Machine-learning estimates for real and hypothetical materials

When ordered CeOI0.5Cl0.5 (#99) is calculated with ML-r2SCAN+U shifted to the HSE06 gap, the refractive index perpendicular to the c axis at 589 nm is 2.05.

We ran ML-r2SCAN shifted to the HSE06 gap with spin–orbit coupling on Ba3SrPa2O9 (P-3m1) and found that its refractive index perpendicular to the c axis at 589 nm is 1.93.